# ML estimates for real and hypothetical materials (not first-principles results)

Ga4 Ge5 La6 Sb5 [#63] | ML-r²SCAN+rVV10 | minimum principal-axis bare plasma energy ħω_p,min 1.21 eV
Mn16 Ni47 P1 [#139] | ML-r2SCAN meta-GGA | minimum principal-axis bare plasma energy ħω_p,min 4.42 eV
In2 La4 Mg1 Te1 [#74] | ML-r²SCAN+rVV10 | minimum principal-axis bare plasma energy ħω_p,min 1.80 eV
B3 La2 P1 Rh4 [#99] | ML-r2SCAN meta-GGA | minimum principal-axis bare plasma energy ħω_p,min 3.07 eV